According to ML-r2SCAN+rVV10, glassy zirconium boron oxynitride (B/(Zr+B) = 0.08, N/(N+O) = 0.46) (remark: a learned potential made the glass) has a formation energy of -2.63 eV/atom.
According to ML-r2SCAN+rVV10, amorphous Sn50Zn21Ge19Ga10 oxide (remark: a learned potential made the glass) has a Young's modulus of 111 GPa.
At the ML-r2SCAN+rVV10 level, amorphous B52In28W20 oxide (remark: a learned potential made the glass) shows a density of 4.65 g/cm³.
According to ML-DFT-HSE06, Mg4Te3S (Pmn21) has an electronic permittivity of 4.74.
According to ML-r2SCAN+U, the (11-1) facet of In2CuNiO5 (C2/c) has an ionization energy of 5.44 eV.
At the ML-r2SCAN+rVV10 level, the ZrTe2–1L-GaS interface shows a unrelaxed work of separation of 0.23 J/m².
According to ML-r2SCAN+rVV10, the (023) facet of Y4BiSe2 (Cmcm) has a work function of 3.24 eV.
At the ML-DFT-r2SCAN level, the (210) facet of LaMg3N3 (Pnma) shows an ionization energy of 3.32 eV.
According to ML-DFT-r2SCAN, CaLaMn2Ga2Ru2 (I4/mmm) has a formation energy of -0.36 eV/atom.
At the ML-r2SCAN+rVV10 level, glassy lanthanum aluminum oxynitride (Al/(La+Al) = 0.34, N/(N+O) = 0.17) (remark: a learned potential made the glass) shows a density of 5.48 g/cm³.
At the ML-DFT-r2SCAN level, AgIn5S8 (Pmma) shows an electronic permittivity of 7.09.
At the ML-DFT-r2SCAN level, glassy Bi0.61B0.22P0.17O1.67 (remark: a learned potential made the glass) shows a static dielectric constant of 19.3.
At the ML-DFT-r2SCAN level, the (100) surface of CaGe2O5 (P-1) (from the bulk band edges) shows an ionization energy of 7.58 eV.
At the ML-r2SCAN+rVV10 level, the (001) facet of NiPtSe2Cl2 (P2/m) shows an ionization energy of 6.40 eV.
At the ML-DFT-r2SCAN level, the (010) surface of Cs3La2V2In3O14 (P21) shows an ionization energy of 4.69 eV.
At the ML-r2SCAN+U level, Mo2SiO7 (P4/mbm) (remark: without LO-TO splitting) shows a highest zone-center phonon frequency of 983 cm-1.